These calculated values have been blurred a little, so none is exact.

When a TaN(11-20) [P-62m]/rhombohedral Sb₂Te₃(0001) stack (remark: this method failed a lab check: work of separation) is treated with approximate r2SCAN+rVV10, the ideal work of separation is about 0.02 J/m².
In approximate r2SCAN, the mean segregation energy ΔE_seg per point defect associated with the Cu Σ27(115) GB with C segregated to both interstitial position 1 and the large-volume substitutional site in the 2× supercell is -0.77 eV.
Using approximate LDA (VASP, on a learned potential's structure, mesh ang: 32), we find that the mean segregation energy ΔE_seg per point defect for a Σ5(310) grain boundary in Mo with S for its roomy atom, in a 3-fold cell is -1.5 eV.
The segregation energy E_seg from the bulk for a-Ti₀.₆₂(Si,Ge)0.38/Si₀.₅Ge₀.₅ contact sample 4 with interstitial P in the film (site 1, neighbors: 4 Ti, 2 Ge, 1 Si), according to approximate HSE06 with spin–orbit coupling, is about -1.44 eV.
With exchange and correlation described by approximate HSE06, the Eb for neutral defects (> 0 is attractive) for a pair made of substitutional nitrogen on the oxygen site and the hydrogen interstitial in cubic scandium oxide (Ia-3) is 4.4 eV.
If approximate HSE06 is used for interstitial F at the AlAs/GaAs(001) interface (at a coverage of 1.56 × 10¹⁴ atoms cm⁻²), the resulting partition energy in AlAs relative to GaAs is about -0.61 eV.
The predicted electron Schottky barrier shift ΔφBn for Sn for Si in plane 1 (site 2, with 3 Co and 4 Si as neighbours) at a contact of amorphous Co0.50Si0.50 on Si, sample 1, using approximate r2SCAN (VASP, unrelaxed, spin orbit: False), is 0.0 eV.
Evaluating the E(Si site, interior of Si) − E(main interface site) for Se replacing Ge or Si at the interface between Si₀.₅Ge₀.₅ and the Si(001) substrate (at a coverage of 1.69 × 10¹⁴ atoms cm⁻²) (remark: the alloy is an ordered stand-in) with approximate r2SCAN gives about 0.02 eV.
For a ZnSe/SiGe (96.875% Ge) heterostructure (substrate: Ge(110)) (remark: this method failed a lab check: barrier for electrons), the conduction band lineup (second layer measured from the first layer) at the approximate HSE06 with spin–orbit coupling level of theory is about 0.0 eV.
For reference, the approximate r2SCAN Eb for (F_{O}-Ti_{Hf})⁰ from F_{O}¹⁺ + Ti_{Hf}¹⁻ (> 0 is attractive) for a pair made of substitutional fluorine on the oxygen site and substitutional titanium on the hafnium site in hafnium silicate (I4₁/amd) is about 0.96 eV.
With exchange and correlation described by approximate r2SCAN+rVV10 with HSE06 band edges, the conduction band lineup (film measured from the substrate) for the hexagonal AlN(11-20)/cubic SiGe(110) heterojunction is 1.31 eV.
Going by approximate r2SCAN (VASP, relaxed, spin orbit: False), the segregation energy E_seg from the bulk for Sb for Si in plane 5 (site 1, with 4 Si as neighbours) at a contact of amorphous Ti0.50Si0.50 on Si, sample 14 should be -0.04 eV.
For a system consisting of a PtTeSe/WSi₂N₄ heterobilayer, the approximate r2SCAN+rVV10 with HSE06 band edges conduction band lineup (top layer measured from the bottom layer) is about -1.3 eV.
Property: electron barrier height; system: the Pb(111)/1L-Sb₂Te₃ contact (remark: this method failed a lab check: a barrier's change between two contacts, against spectra); approximate r2SCAN+rVV10 with HSE06 band edges value: about -0.06 eV.
In the approximate HSE06 with spin–orbit coupling description of wide model 6 of the a-Ti₀.₅₀(Si,Ge)0.50/Si₀.₅Ge₀.₅ interface with P_Ge in plane 4 (site 6, first shell of 2 Ge and 2 Si), the segregation energy E_seg from the bulk is about -0.77 eV.
Within the approximate r2SCAN with hybrid band edges approximation, the valence band lineup (semiconductor measured from the insulator) for the a-Al₀.₈Be₀.₂O₁.₄/GaN insulator-semiconductor interface (remark: a learned potential made the glass) takes the value about 0.93 eV.
With approximate r2SCAN, the upper limit on E_mig for 3D diffusion for oxygen diffusing interstitially in 4H-silicon carbide (q=0) is about 3.3 eV.
